Surrogate-model predictions

| compound | system | method | result |
|---|---|---|---|
| α-quartz SiO2 | nearest-neighbour pair of interstitial Fe and the Li_i defect | estimated HSE06 | energy gain upon Fe_i(0) + Li_i(+1) → Fe_i–Li_i(+1) 0.2 eV |
| wurtzite GaN | 1NN complex of a vacancy left by a missing N atom with the F interstitial | surrogate HSE06 | binding energy for v_N(+1) + F_i(-1) → v_N–F_i(0) 1.72 eV |
| β-Ga2O3 | 1NN complex of a single Cu interstitial with Si on the O sublattice | ML-estimated HSE06 | binding energy (attraction positive) for Si_O(+2) + Cu_i(+1) → Si_O–Cu_i(+3) 0.16 eV |
| m-HfO2 | Re on Hf's site next to Ti on Hf's site | ML-estimated HSE06 | equilibrium binding energy at the conduction band's bottom -0.71 eV |